Estimates for ideal, clean interfaces

compound & theory & remark & result \\
\hline
PbFCl-type LaSF(001) on top of δ-UO3(100) & ML-estimated r2SCAN+rVV10 & - & interface separation energy 0.76 J m-2 \\
cubic TiC(100) on top of orthorhombic Ca2Sn(100) & ML-estimated r2SCAN+rVV10 & this method failed a lab check: work of separation & interface separation energy 1.01 J m-2 \\
cubic MnSe(100) on top of monoclinic Ga2O3(100) & ML-estimated r2SCAN+rVV10 & - & interface separation energy 0.59 J m-2 \\
Pmn21 TaIrTe4(001) on Pmn21 Cu2MgSiS4(010) & ML-estimated r2SCAN+rVV10 & this method failed a lab check: work of separation & interface separation energy 0.38 J m-2 \\
rhombohedral As(0001) on top of monoclinic ZrSe3(001) & ML-estimated r2SCAN+rVV10 & this method failed a lab check: work of separation & interface separation energy 0.27 J m-2 \\
monoclinic Y2MoO6(010) on top of rhombohedral NaRhO2(0001) & ML-estimated r2SCAN+rVV10 & - & interface separation energy 1.08 J m-2 \\
Pnnm CrB4(100) on P-4m2 Si3Ge(110) [diamond structure (100)] & ML-estimated r2SCAN+rVV10 & this method failed a lab check: work of separation & interface separation energy 4.12 J m-2 \\
tetragonal CuInSe2(101) on top of half-Heusler LiAlSi(110) & ML-estimated r2SCAN+rVV10 & - & interface separation energy 1.05 J m-2 \\
Pbcn FeAl3Si2(110) on Pm-3m RuAl(110) & ML-estimated r2SCAN+rVV10 & - & interface separation energy 3.63 J m-2 \\
rhombohedral RbLuO2(0001) on top of palmierite-type Ba3V2O8(0001) & ML-estimated r2SCAN+rVV10 & - & interface separation energy 0.69 J m-2 \\
rhombohedral Ni3S2(10-11) on top of trigonal CaZn2As2(10-11) & ML-estimated r2SCAN+rVV10 & this method failed a lab check: work of separation & interface separation energy 0.86 J m-2 \\
CoAl(110) bonded to β-gallia-structured Al2O3(100) & ML-estimated r2SCAN+rVV10 & this method failed a lab check: a work of adhesion's change between two substrates & work of interfacial separation per unit area 0.5 J m-2 \\
Pnma Nb2C(100) on P42/mnm CrO2(100) & ML-estimated r2SCAN+rVV10 & - & interface separation energy 3.23 J m-2 \\
fcc Ag(111) on top of tetragonal NbP(001) & ML-estimated r2SCAN+rVV10 & - & interface separation energy 2.89 J m-2 \\
fcc Au(111) on top of hexagonal Ti(0001) & ML-estimated r2SCAN+rVV10 & - & interface separation energy 4.54 J m-2 \\
cubic Pd3Sn(100) on top of orthorhombic In4Se3(100) & ML-estimated r2SCAN+rVV10 & this method failed a lab check: work of separation & interface separation energy 2.22 J m-2 \\
R-3m TlErS2(0001) on R-3m TlSbTe2(0001) & ML-estimated r2SCAN+rVV10 & - & interface separation energy 0.34 J m-2 \\
rosiaite-type PbSb2O6(11-20) on top of hexagonal K3Bi(0001) & ML-estimated r2SCAN+rVV10 & - & interface separation energy 0.97 J m-2 \\
Pm-3m ThRh3(100) on C2/m Ga2O3(100) & ML-estimated r2SCAN+rVV10 & this method failed a lab check: work of separation & interface separation energy 1.45 J m-2 \\
bcc Mo(110) on top of tetragonal TaAs(001) & ML-estimated r2SCAN+rVV10 & - & interface separation energy 5.05 J m-2 \\
monoclinic Pt3Si(11-1) on top of trigonal BaMg2Sb2(0001) & ML-estimated r2SCAN+rVV10 & this method failed a lab check: work of separation & interface separation energy 1.92 J m-2 \\
1T-PdTe2(0001) on top of tetragonal MnIr(110) & ML-estimated r2SCAN+rVV10 & - & interface separation energy 2.39 J m-2 \\
CaCu5-type YCo5(10-10) on top of rhombohedral NaInS2(10-14) & ML-estimated r2SCAN+rVV10 & this method failed a lab check: work of separation & interface separation energy 1.7 J m-2 \\
orthorhombic BiInO3(100) on top of rhombohedral BaTiO3(11-20) & ML-estimated r2SCAN+rVV10 & - & interface separation energy 2.26 J m-2 \\